Approximate values from a learned model for real and hypothetical materials (not first-principles results)

With ML-HSE06, we obtain for Te_Mn in Mn4Te3S (space group Pmn2_1, #31) (remark: further charges may be stable) a (+/0) level relative to the valence band maximum of 0.54 eV. Calculations on IrZr (space group Cmcm, #63) with ML-r2SCAN yield a bulk modulus K of 194 GPa.